Surrogate-model predictions for possibly hypothetical materials (not simulated directly):

| Compound | Symmetry | Functional | Hole mass parallel to the c-axis [m_0] |
|---|---|---|---|
| Rb4NaLiRe2F12 | P-421m | ML-r²SCAN | 32 |